Estimates, from a fitted model

Columns: ML-estimated band gap [eV]; ML-estimated volume per atom [Å³]; ML-estimated heat of formation [eV/atom]
Sr3.88Fe0.12Al6O13 | 4.7 15.12 -3.4
TlGa13Sn3P2Se27 | 2.1 26.4 -0.61
Mg1.36Ti0.64N2 | 2.4 11.36 -1.3
Ba2Ti2BSbP4 | 0.37 22.8 -1.0
CsSmCd0.95Zn0.05Te3 | 1.8 37.6 -1.2
Ba2MnSbS0.06O5.94 | 2.1 13.74 -2.5
Cu0.6Zn0.4O | 1.8 10.75 -1.1
Pt0.85Mn0.15O | 1.1 12.17 -0.73
Pb3Sc2Co2S2O5 | 1.5 15.63 -1.8
Bi2W2S9 | 1.4 23.2 -0.44
CoC2S2O0.3N1.7 | 3.1 17.34 0.03
Mn2LuS5 | 1.2 19.43 -1.3
InBi0.7Al0.3Se3 | 1.2 27.4 -0.57
Fe0.25Mg0.75O2H2 | 3.5 8.00 -1.7
NdLaTe3 [Cmcm, no. 63] | 0.9 33.0 -1.7
SrMnSeO | 2.3 21.3 -2.1
FeAsSe0.8S0.2 | 0.26 15.62 -0.37
Zn2N0.92C0.08Br | 3.2 18.30 -0.62
Tb4Ge3S6O6 | 3.3 17.88 -2.3
TiSb2O7 | 3.4 11.96 -2.0
Ag2NiSiTe4 | 0.50 26.3 -0.16
CrIn2(CaO2)6 | 2.7 13.14 -2.8
Mg2ZnHg2Te5 | 1.3 31.8 -0.56
SrAgCBrO3 [P-6m2, no. 187] | 3.8 16.87 -1.8